ML estimates for possibly hypothetical materials (not first-principles results).

| formula | space group | system | theory | result |
|---|---|---|---|---|
| ordered Zn0.2Mg0.8O | C2/m | (31-2) facet, from the bulk band edges | ML-HSE06 hybrid DFT | ionization potential 5.91 eV |
| Cd2Si2AsP3 | C2 | - | ML-r2SCAN meta-GGA | electronic permittivity by r2SCAN 9.9 |